The neutral Mn vacancy in Al2MnSn (space group P4/nmm) (Mn-rich growth conditions) was studied in ML-r2SCAN meta-GGA, where its formation enthalpy equals 0.93 eV. Within an ML model of the study of a defect (r2SCAN, against HSE06's band edges, with one trapped carrier's self-interaction removed), a Mg dopant on a Ga site in gallium oxide (space group C2/m) (remark: further charges may be stable) is found to have a formation energy of the defect with the Fermi level at mid-gap, under growth conditions that favour it of 1.06 eV.